| compound | functional | remark | formation energy per atom (ΔE_f) [eV/atom] |
|---|---|---|---|
| amorphous S58Al28Mg14 oxynitride with 24% N | ML-r²SCAN | a learned potential made the glass | -2.11 |
| non-crystalline Ge5As42Se47S6 | ML-r2SCAN+D3 | a learned potential made the glass | -0.04 |
| non-crystalline 60.1SiO2·23.8La2O3·16.1Y2O3 | ML-r²SCAN | a learned potential made the glass | -3.44 |
| amorphous Ge25Sb16As10Se49 | ML-r2SCAN+D3 | a learned potential made the glass | -0.10 |